AuAlWO6 in No. 2 by ML-r²SCAN → static relative permittivity 13
AcB2O4F in No. 61 by ML-r²SCAN → static relative permittivity 9
NaCd4P3 in No. 166 by ML-r²SCAN → static relative permittivity 36
MgBeSe2 in Cm by ML-r²SCAN → static relative permittivity 7
SrPbCr2O8 in No. 12 by ML-r²SCAN → static relative permittivity 16
BiPdO3 in C2/c by ML-r2SCAN+U → static relative permittivity 35
SiTeSe in No. 14 by ML-r2SCAN and r2SCAN+rVV10 → static relative permittivity 8
Sr3PbAl2Sb2O12 in P-4m2 by ML-r²SCAN → static relative permittivity 29
Cs2TiNb6O18 in No. 164 by ML-r2SCAN and HSE06 → static relative permittivity 27
ordered Ca2Ge0.5Si0.5 in No. 123 by ML-r²SCAN → static relative permittivity 19
Ba6MgZr(BO3)6 in No. 148 by ML-r²SCAN → static relative permittivity 12
C4H20MnF2O10S2 in No. 2 by ML-r2SCAN+U+rVV10 and HSE06 → static relative permittivity 4.6
K2Be2O3 in No. 14 by ML-r²SCAN → static relative permittivity 8
Na3TlFe2O6 in No. 12 by ML-r2SCAN+U, with HSE06's ε∞ → static relative permittivity 15
Pb2P3O6Br in No. 11 by ML-r²SCAN → static relative permittivity 16
C6H3Br3O2 in No. 19 by ML-r2SCANh → static relative permittivity 4.3
Cu7GaCr6O14 in No. 148 by ML-r2SCAN+U and HSE06 → static relative permittivity 9
SrZrN2 in No. 166 by ML-r²SCAN → static relative permittivity 149
Ca5Sn3(CN2)2N6 in No. 166 by ML-r²SCAN → static relative permittivity 19
Ba2MgB3C3O9Ta3 in R3 by ML-HSE → static relative permittivity 15
Fr16H8I7ClO8 in No. 2 by ML-r²SCAN → static relative permittivity 8
Na3Ge5Sb5O24 in No. 8 by ML-r²SCAN → static relative permittivity 11
MgBe2As2 in No. 164 by ML-HSEsol → static relative permittivity 17
BaCaSn2Te2O12 in No. 147 by ML-GGA-PBEsol → static relative permittivity 10
MgHoO(GaO3) in Pnma by ML-r²SCAN → static relative permittivity 13
Y2ScZrO5N in P-6m2 by ML-r²SCAN → static relative permittivity 21
GaB12C2 in No. 74 by ML-r²SCAN → static relative permittivity 15
Mg3Al2SbAs3 in No. 15 by ML-r²SCAN → static relative permittivity 19
cubic spinel NiRh2O4 by ML-r²SCAN → static relative permittivity 12
La10Sn3Ge3N18 in No. 41 by ML-r²SCAN → static relative permittivity 32
BaO2 in No. 15 by ML-r²SCAN → static relative permittivity 14
CdGaInSiAs4 in No. 7 by ML-r2SCANh → static relative permittivity 13